{"formula": "Ca2Au3In4Si2", "sg": "Cmmm", "xc": "ML-r²SCAN", "K0 [GPa]": 73}